All results below come from a machine-learned surrogate that estimates what the named method would give; none is a calculation or measurement. Some random noise has been added.

Going by surrogate HSE06, the pair binding energy (neutral charge states, negative if unbound) for one S atom in place of a host N atom as a nearest neighbour of interstitial N in β-Si3N4 should be 2.8 eV.
[surrogate HSE06] The pair binding energy (energy of the isolated neutral defects minus that of the neutral pair) for the 1NN complex of Bi occupying one O site with a single Hf atom replacing Ge in rutile GeO2 is -1.0 eV.
With surrogate HSE06, the association energy (energy released on pairing, with all species neutral) for the nearest-neighbour pair of Sb substituting for Ti and Ni at an interstitial site in rutile TiO2 is 0.26 eV.
For reference, the surrogate HSE06 neutral binding energy (referenced to the two isolated neutral defects, positive if pairing is favoured) for the F_Sb substitutional defect with one P atom in place of a host Sb atom as its nearest neighbour in zinc-blende GaSb is 0.1 eV.
For a system consisting of a complex of the Co_Ti substitutional defect and an extra Cl atom between lattice sites at nearest-neighbour separation in TiO2 (P42/mnm) (remark: all defects neutral), the surrogate HSE06 defect-defect binding energy is about 1.3 eV.
The surrogate HSE06 value of the binding energy for the nearest-neighbour pair of an interstitial Mn atom and P on the O sublattice in HfO2 (P21/c) (remark: all defects neutral) is about 3.22 eV.
The surrogate HSE06 result for the pair stabilization energy (energy saved by combining two neutral defects into a neutral complex) of the 1NN complex of an adsorbed Co atom with the Be_W substitutional defect in monolayer WS2 is 4.1 eV.
Result for N at an interstitial site taken up by the As monovacancy in In0.5Ga0.5As, with In and Ga in alternate (001) planes (the real alloy is mostly random), surrogate HSE06 level, neutral-pair binding energy: 3.30 eV.
